Estimated by a model fitted to DFT

Pm-3m ZrRu(100) on Pbcn BiVO4(010) / ML-r2SCAN+rVV10 (remark: this method failed a lab check: work of separation) / work of separation 3.45 J/m²
P-6m2 WN(10-12) on Fm-3m LiI(110) / ML-r2SCAN+rVV10 (remark: this method failed a lab check: work of separation) / work of separation 1.09 J/m²
Na (110) [Im-3m]/PdCoO2 (01-12) [R-3m] interface / ML-r2SCAN+rVV10 / work of separation 1.51 J/m²
CrN (100) [Fm-3m]/BaCu2S2 (001) [Pnma] interface / ML-r2SCAN+rVV10 / work of separation 1.32 J/m²
TiSe (10-10) [P63/mmc]/ZrB12 (100) [Fm-3m] interface / ML-r2SCAN+rVV10 / work of separation 1.79 J/m²
TiSb2 (101) [I4/mcm]/Cr5B3 (001) [I4/mcm] interface / ML-r2SCAN+rVV10 / work of separation 3.75 J/m²
Rh (111)/Al-ended Nb2AlC (0001) stack / ML-r2SCAN+rVV10 (remark: this method has passed no lab check, and failed one on pairs that react) / work of separation 5.19 J/m²
HfSiS (001) [P4/nmm]/HfRu (110) [Pm-3m] interface / ML-r2SCAN+rVV10 / work of separation 1.87 J/m²
Pm-3m HoTl(100) on Fm-3m Th(110) / ML-r2SCAN+rVV10 / work of separation 2.39 J/m²
Pm-3m LaPd3(100) on P21/c As2Se3(010) / ML-r2SCAN+rVV10 (remark: this method failed a lab check: work of separation) / work of separation 1.64 J/m²
MnF2 (110) [P42/mnm]/MgGeN2 (100) [Pna21] interface / ML-r2SCAN+rVV10 / work of separation 1.42 J/m²
Pm-3m CuAu3(100) on P63/mcm Zr5Ge3(10-10) / ML-r2SCAN+rVV10 / work of separation 3.79 J/m²
Nb3B2 (111) [P4/mbm]/LaMg (100) [Pm-3m] interface / ML-r2SCAN+rVV10 / work of separation 2.79 J/m²
Cs2S3 (010) [Cmc21]/PrSF (001) [P4/nmm] interface / ML-r2SCAN+rVV10 / work of separation 0.27 J/m²
Sr(001) on Y-ended YB2(0001) (aluminium diboride structure) / ML-r2SCAN+rVV10 (remark: this method has passed no lab check, and failed one on pairs that react) / work of separation 1.02 J/m²
SrNbO3 (100) [Pnma]/Nb2Se (100) [C2/m] interface / ML-r2SCAN+rVV10 / work of separation 1.64 J/m²
I4/mmm TiAl3(112) on Cmcm Ta3N5(001) / ML-r2SCAN+rVV10 (remark: this method failed a lab check: work of separation) / work of separation 2.13 J/m²
Na(110) on Mo2C(111) (ζ-Fe2N structure) / ML-r2SCAN+rVV10 (remark: this method has passed no lab check, and failed one on pairs that react) / work of separation 1.43 J/m²
Ba2Nb5O9 (001) [P4/mmm]/V3Si (100) [Pm-3n] interface / ML-r2SCAN+rVV10 / work of separation 2.15 J/m²
Ir (001)/Ti-ended Ti2AlN (0001) stack / ML-r2SCAN+rVV10 (remark: this method has passed no lab check, and failed one on pairs that react) / work of separation 7.34 J/m²
Tl (10-10) [P63/mmc]/Ni3S2 (10-11) [R32] interface / ML-r2SCAN+rVV10 / work of separation 1.04 J/m²
Ce(001) on Zr-ended SrZrO3(010) (orthorhombic perovskite structure) / ML-r2SCAN+rVV10 (remark: this method failed a lab check: a work of adhesion's change between two substrates) / work of separation 1.76 J/m²
LiPb (11-20) [R-3m]/CoSn2 (101) [I4/mcm] interface / ML-r2SCAN+rVV10 / work of separation 1.06 J/m²
P6/mmm YB2(11-20) on Fm-3m Na2O(110) / ML-r2SCAN+rVV10 (remark: this method failed a lab check: work of separation) / work of separation 2.15 J/m²